# Neural-network predictions for possibly hypothetical materials (not calculations)

Crystal	Symmetry	Method	Elastic constant (C66) [GPa]
HfNb3Ti2	C2/m	ML-r²SCAN	33.4
AgS4YZr	Imma	ML-r²SCAN	15.4
Cu4NiSc5	P4/mmm	ML-r²SCAN	51.1
Mo6S8Sc	Cm	ML-r2SCAN+rVV10	32.1
CaIn6Mg2Se12	P-1	ML-r2SCAN+rVV10	20.4
AcO4Ta	C2/c	ML-r²SCAN	42.7
B2RuTiY	I-4m2	ML-r²SCAN	136.7
GeNbOZr2	P4/mmm	ML-r²SCAN	92.5
IrNi3B2	P4/nbm	ML-r²SCAN	133.2
Ba4SrZn5	P4/mmm	ML-r²SCAN	17.7
Ti3Ga4Co2As6W3	P1	ML-r²SCAN	92.4
CuK4Se2Te	P2/m	ML-r2SCAN+rVV10	10.0
Cs2O2Sr	P-1	ML-r2SCAN+rVV10	9.1
Ga3NbRhRu5Ti2	P1	ML-r²SCAN	109.6
La2Mg9Sr	I4/mmm	ML-r²SCAN	24.2
NiO7S2	P-1	ML-r²SCAN	26.3
Ca4O(SeO3)Se2	Pm	ML-r²SCAN	28.4
ScTiTmCu	P4mm	ML-r²SCAN	36.4
Mg3Rh5SiW	Cm	ML-r²SCAN	75.9
V4MoIr3	Pma2	ML-r²SCAN	115.4
Cs5La2Hf3Au6	P4/mmm	ML-r²SCAN	13.4
CaLaPd4Zn4	P4/mmm	ML-r²SCAN	25.0
AlGe	P-1	ML-r²SCAN	43.8
CsRb2YF6	C2/m	ML-r²SCAN	8.6